* K₃Te₃I (space group Pnma): ML-r²SCAN+rVV10 estimated hydrostatic deformation potential of the lowest direct gap (dE/d ln V) 0.29 eV
* BaSrCu2F8 (space group I-4): ML-DFT-r2SCAN estimated hydrostatic deformation potential of the lowest direct gap (dE/d ln V) -0.01 eV
* BaLaAgSe₃ (space group P2₁/m): ML-r²SCAN+rVV10 estimated hydrostatic deformation potential of the lowest direct gap (dE/d ln V) 1.38 eV
* In₂Fe₂Ga₂O₉ (space group Pbam): ML-r²SCAN+U estimated hydrostatic deformation potential of the lowest direct gap (dE/d ln V) -1.58 eV
* MgZr₃PdAu₃F₂₄ (space group Cmc2₁): ML-DFT-r2SCAN estimated hydrostatic deformation potential of the lowest direct gap (dE/d ln V) 0.01 eV
* Gd2SiO5 (space group C2/c): ML-DFT-r2SCAN estimated hydrostatic deformation potential of the lowest direct gap (dE/d ln V) -4.07 eV
* BaAg₂GeSeO₃ (space group P1): ML-r²SCAN+rVV10 estimated hydrostatic deformation potential of the lowest direct gap (dE/d ln V) 0.18 eV
* NbAlInSbO8 (space group P3121): ML-DFT-r2SCAN estimated hydrostatic deformation potential of the lowest direct gap (dE/d ln V) -5.98 eV
* N₈H₁₂I₄ (space group P2₁/c): ML-r²SCAN+rVV10 estimated hydrostatic deformation potential of the lowest direct gap (dE/d ln V) -1.49 eV
* Ca₃Be₆(Al₃O₁₀)(AlO₃)₂F (space group P6₃/m): ML-DFT-r2SCAN estimated hydrostatic deformation potential of the lowest direct gap (dE/d ln V) -3.56 eV
* MgGaAlS₄ (space group Imma): ML-DFT-r2SCAN estimated hydrostatic deformation potential of the lowest direct gap (dE/d ln V) -3.15 eV
* Mg₂HgZnSe₄ (space group I4̄2m): ML-r²SCAN+rVV10 estimated hydrostatic deformation potential of the lowest direct gap (dE/d ln V) -3.11 eV
* Sr₅Ru₂O₁₀ (space group C222₁): ML-DFT-r2SCAN estimated hydrostatic deformation potential of the lowest direct gap (dE/d ln V) 0.85 eV
* C₂₆H₂₈CdN₄S₈ (space group P1̄): ML-r²SCAN+rVV10 estimated hydrostatic deformation potential of the lowest direct gap (dE/d ln V) 0.36 eV
* BaY₂Se₄ (space group Cmcm): ML-r²SCAN+rVV10 estimated hydrostatic deformation potential of the lowest direct gap (dE/d ln V) 2.81 eV
* Sr₂Ir₃O₈ (space group C2/m): ML-DFT-r2SCAN estimated hydrostatic deformation potential of the lowest direct gap (dE/d ln V) 0.48 eV